The following values are all machine-learning estimates of the named functional's results, rather than calculations or measurements. Some random noise has been added.

System: Na in an interstitial position neighboring a lattice vacancy in C (Fd-3m); functional: ML-HSE06; binding energy of the complex (neutral defects, positive = bound): 8.7 eV.
The ML-HSE06 binding energy (neutral pair from neutral constituents, positive = bound) for Ca on Ge's site next to interstitial Zr in zinc-blende SiGe (F-43m, an ordered alloy) is 2.8 eV.
Evaluating the relaxed separation energy per unit area for a layer of Ta(110) on a substrate of AlF3(10-10) with 3.3 B atoms per square nanometre sandwiched between them (remark: this method failed a lab check: a work of adhesion's change between two substrates) with ML-r²SCAN+rVV10 gives 0.8 J/m².
Modelling a complex of Cd substituting for W and the N_S substitutional defect at nearest-neighbour separation in WS2 monolayer with ML-HSE06, one finds that the neutral-pair binding energy is 1.17 eV.
The table lists the ML-r²SCAN interface segregation energy (lowest-energy interface site minus semiconductor bulk site) for the C_i defect at the interface that Si(001) forms with amorphous Lu0.8Ti0.2O1.6 (remark: an idealized interface; a learned potential made the glass) as -0.4 eV.
In this work, the binding energy (positive if they attract) (between neutral defects) for a scandium–chromium defect pair (Sc_Si–Crᵢ) in 3C-silicon carbide (#216) at the ML-HSE06 level is 2.32 eV.
In the case of Ga on a host lattice site placed at the La (fcc)-on-Si(111) interface (remark: an idealized interface), the segregation energy from ML-r²SCAN is -0.82 eV.
Method: ML-r²SCAN; property: minimum segregation energy (interface minus semiconductor interior, at the most favourable site); structure: one Ag atom in an interstitial position at the plane of contact between CaGe and Si(110) (remark: an idealized interface); value: -2.6 eV.
[ML-HSE06] The pairing energy (neutral defects, positive = bound) for a pair made of Ga on the Si site and Y on the Si site in zinc-blende Si0.5Ge0.5 (ordered alloy structure) is about 0.8 eV.
Entry for the (Cd_Si–Mn_Si) defect complex in silicon-I: ML-HSE06 binding energy (positive if they attract) (between neutral defects) = about 0.3 eV.
The interface segregation energy (referenced to the dopant inside the semiconductor, negative if the best interface site attracts it) for the B_i defect at the interface that Si(110) forms with ZrSi (remark: an idealized interface), according to ML-r²SCAN, is -3.3 eV.
For reference, the ML-r²SCAN dopant segregation energy for the Co_i defect located at the Si(001)/Re boundary (remark: an idealized interface) is -2.84 eV.
Using ML-HSE06, we find that the overall binding energy for a vacancy decorated with one P and one Zn on adjacent substitutional sites in Ge (remark: all defects neutral) is about 2.12 eV.
Note on Bi(0001) deposited over 2.43 ML of Si on Ti-terminated TiB2(0001) (remark: this method has passed no lab check, and failed one on pairs that react): work of separation with ML-r²SCAN+rVV10 is about 0.4 J/m².
The short answer is that the ML-HSE06 pairing energy (positive means attraction) for neutral pair from neutral constituents for an O vacancy defect adjacent to an As-for-O substitution in IGZO (P2/m, ordered alloy phase) is 1.70 eV.
Applied to the Ni interstitial at the boundary between Ge(110) and a film of Ni2Si (remark: an idealized interface), ML-r²SCAN gives the dopant segregation energy as -1.7 eV.
